| crystal | symmetry | method | remark | estimated band gap [eV] |
|---|---|---|---|---|
| Tb2O3 | P-3m1 | ML-GW (G0W0 from r²SCAN) | 4f levels left out | 6.27 |
| MgZnSi2As4 | Pmma | ML-DD-RSH-CAM with spin-orbit coupling | - | 1.12 |
| Li5AlSi2O8 | P2_1 | ML-GW (G0W0 from r²SCAN) | - | 8.70 |
| PbMg3Mo6O16 | R-3m | ML-HSE06 | - | 2.21 |
| Pb3(IO3)2Cl4 | C2/c | ML-HSE06 | - | 4.19 |
| Ni3UO6 | R3 | ML-GW (G0W0 from r²SCAN) | - | 2.16 |
| Cs8Mg3Cd3Cl20 | I4/mmm | ML-HSE06 | - | 4.35 |
| CsCaTiCl6 | C2 | ML-HSE06 | - | 2.91 |